Ba2S3 (P21/c), (100) surface by ML-DFT (r2SCAN) → E_vac − E_VBM 4.36 eV
ScAs on Cd2SeTe(110) by ML-DFT (r2SCAN) → interfacial energy σ 0.21 J/m²
amorphous Si0.16As0.19Sb0.1Te0.42Se0.13 by ML-r²SCAN+D3 (remark: a learned potential made the glass) → formation energy per atom -0.01 eV per atom
GeTi5 (Cmmm, #65), (021) face by ML-DFT (r2SCAN) → surface energy γ 1.98 J/m²
BiCaLaSb (P2/m, #10), (001) face by ML-RPBE → RPBE ΔE_ads(*H) 0.18 eV
GaPSb (Sb fraction 0.75)/InGaAs (In fraction 0.25) interface grown on InP(001) by ML-HSE06 + spin-orbit coupling (remark: this method failed a lab check) → E_c(In0.25Ga0.75As) - E_c(GaP0.25Sb0.75) -0.66 eV
O8SbVY2 (I-4m2, #119), T/K = 300 by ML-DFT (r2SCAN) → lattice thermal conductivity κ_pure of isotopically pure material 6.4 W/m·K
crystalline Hf3WC4 on amorphous ZrO2 with 2 O/nm² between them by ML-DFT (r2SCAN) (remark: a learned potential made the glass) → work of separation with slabs frozen at the interface geometry 4.16 J/m²
GeNb2O5 (P1) by ML-DFT (r2SCAN) (remark: without LO-TO splitting) → highest Γ-point phonon frequency 799 cm-1
Cr3Cu4Ir3La3Mg16 (Immm, #71) by ML-DFT (r2SCAN) → ΔE_f -0.16 eV per atom
BaYPd2 (P4/mmm) by ML-DFT (r2SCAN) → ΔE_f -0.71 eV per atom
amorphous Si0.52La0.27Mg0.14Ti0.07O1.725 by ML-DFT (r2SCAN) (remark: a learned potential made the glass) → predicted band gap including tail states 3.63 eV
AlCu2Zn (Pmmn, #59) by ML-DFT (r2SCAN) → predicted electronic band gap 0.00 eV
Sc(0001) on HfGeO4(001) (scheelite structure) by ML-r²SCAN+rVV10 (remark: this method failed a lab check) → work of separation 3.67 J/m²
MgZrC2SO9 (R-3), (10-14) surface by ML-r²SCAN+rVV10 → surface energy γ 0.55 J/m²
K2O7V2Zn (C2/c, #15) by ML-hybrid DFT (HSE06) → predicted electronic band gap 4.84 eV
C-type Pr2O3(110)/tetragonal CuGaS2(110) heterojunction by ML-r²SCAN+rVV10 with HSE06 band edges (remark: 4f levels left out) → E_v(Pr2O3) - E_v(CuGaS2) -2.30 eV
H26Au2C24N3Cl7 (P-1, #2) by ML-hybrid DFT (HSE06) → predicted electronic band gap 2.01 eV
Ca2Sb2Zn (I-42d, #122), (100) face by ML-r²SCAN+rVV10 → surface energy γ 0.76 J/m²
Fe0.39Ni0.39Zr0.06B0.16 glass by ML-DFT (r2SCAN) (remark: a learned potential made the glass) → formation energy per atom -0.06 eV per atom
fluorite CaF2(111)/monoclinic Y2SiO5(10-1) heterojunction by ML-r²SCAN+rVV10 with HSE06 band edges → E_v(CaF2) - E_v(Y2SiO5) -2.28 eV
La2ZrPt3Si4 (P-4m2) by ML-DFT (r2SCAN) → plasma energy 3.17 eV
Ba4Bi2S (I4/mmm, #139) by ML-r²SCAN+rVV10 → electron band mass 0.250 m0
NiOPd (P1, #1) by ML-hybrid DFT (HSE06) → predicted electronic band gap 0.00 eV
amorphous Ge0.05Si0.15Te0.62Se0.18 by ML-r²SCAN+D3 (remark: a learned potential made the glass) → predicted electronic band gap ignoring tail states 1.16 eV
1L-HfSe2 in contact with Nb2CS2 by ML-r²SCAN+rVV10 with HSE06 band edges (remark: this method failed a lab check) → electron Schottky barrier 0.88 eV
ScPb4Te5 (Immm) by ML-r²SCAN+rVV10 → plasma energy 2.01 eV
Ni(001)/ZnO(10−10) by ML-r²SCAN+rVV10 with HSE06 band edges → electron Schottky barrier 0.25 eV
CaNNbO2 (P2_1, #4) by ML-hybrid DFT (HSE06) → predicted electronic band gap 2.76 eV
NiPtZr2 (Amm2, #38) by ML-DFT (r2SCAN) → predicted electronic band gap 0.00 eV
InTe5Y6 (C2/m, #12) by ML-r²SCAN+rVV10 → G-modulus 34.1 GPa
Th8ZnCdBi6 (P63/mmc), (11-24) surface by ML-r²SCAN+rVV10 → surface energy γ 1.14 J/m²